Neural-network predictions (not simulated directly)

We ran ML-r²SCAN with HSE06 band edges on a silicon self-interstitial in monoclinic CdSi3O7 (P2_1/m) (growth conditions most conducive to defect formation) (remark: further charges may be stable) and found that its formation energy with Fermi level in mid gap is 4.55 eV. When bromine on the sulfur site in monoclinic niobium trisulphide (P2_1/c) (growth conditions most conducive to defect formation) is calculated with ML-r²SCAN+rVV10 with HSE06 band edges (remark: further charges may be stable), the formation energy with Fermi level in mid gap is 1.61 eV. When antimony on the phosphorus site in orthorhombic iron diphosphide (Pnnm) (growth conditions most conducive to defect formation) is calculated with ML-r²SCAN with HSE06 band edges (remark: further charges may be stable), the formation energy with Fermi level in mid gap is 1.42 eV. We ran ML-r²SCAN with HSE06 band edges on magnesium on the gallium site in rhombohedral YGa3La4O12 (R32) (growth conditions most conducive to defect formation) (remark: further charges may be stable) and found that its formation energy with Fermi level in mid gap is -0.64 eV. When thulium on the tin site in monoclinic SnBeAsP (Cc) is calculated with an ML model of the study of a defect (r²SCAN, against HSE06's band edges) (remark: further charges may be stable), the defect's formation energy in mid-gap, under the growth that favours it is 2.04 eV. We ran an ML model of the study of a defect (r²SCAN+rVV10, against HSE06's band edges) on a hydrogen interstitial defect in orthorhombic SnHfSe3 (Pnma) (remark: further charges may be stable) and found that its defect's formation energy in mid-gap, under the growth that favours it is 1.48 eV. When chlorine on the tellurium site in monoclinic ordered AgAlTe1.5S0.5 (C2) (growth conditions most conducive to defect formation) is calculated with ML-r²SCAN+rVV10 with HSE06 band edges (remark: further charges may be stable), the formation energy with Fermi level in mid gap is 1.33 eV. When zirconium on the yttrium site in monoclinic diyttrium triselenide (C2/m) (growth conditions most conducive to defect formation) is calculated with ML-r²SCAN with HSE06 band edges (remark: further charges may be stable), the formation energy with Fermi level in mid gap is -0.33 eV. We ran ML-r²SCAN with HSE06 band edges on francium on the barium site in orthorhombic dibarium silicate (Pnma) (growth conditions most conducive to defect formation) (remark: further charges may be stable) and found that its formation energy with Fermi level in mid gap is -0.70 eV. When chlorine on the tellurium site in tetragonal ordered Mg0.4Cd0.2Zn0.4Te (I-4m2) (growth conditions most conducive to defect formation) is calculated with ML-r²SCAN+rVV10 with HSE06 band edges (remark: further charges may be stable), the formation energy with Fermi level in mid gap is 0.83 eV. We ran ML-r²SCAN+rVV10 with HSE06 band edges on arsenic on the antimony site in rhombohedral Sb2TeSe2 (R3m) (growth conditions most conducive to defect formation) (remark: further charges may be stable) and found that its formation energy with Fermi level in mid gap is 0.07 eV. When a nitrogen interstitial defect in tetragonal CZGeS (I-4) (growth conditions most conducive to defect formation) is calculated with ML-r²SCAN with HSE06 band edges (remark: further charges may be stable), the formation energy with Fermi level in mid gap is 3.76 eV. When fluorine on the selenium site in monoclinic InZnAgSe3 (Cm) (growth conditions most conducive to defect formation) is calculated with ML-r²SCAN+rVV10 with HSE06 band edges (remark: further charges may be stable), the formation energy with Fermi level in mid gap is 1.22 eV. We ran ML-r²SCAN with HSE06 band edges on Fe on Mg's site in MgWO4 (P2/c) (in the growth that favours it most) (remark: further charges may be stable) and found that its formation energy with Fermi level in mid gap is -0.53 eV. We ran ML-r²SCAN+rVV10 with HSE06 band edges on tellurium on the selenium site in orthorhombic germanium(IV) selenide (Ibam) (growth conditions most conducive to defect formation) (remark: further charges may be stable) and found that its formation energy with Fermi level in mid gap is 0.24 eV. We ran an ML model of the study of a defect (r²SCAN, against HSE06's band edges) on a hydrogen interstitial defect in tetragonal Cu2AgAsS4 (I-42m) (remark: further charges may be stable) and found that its defect's formation energy in mid-gap, under the growth that favours it is 1.48 eV.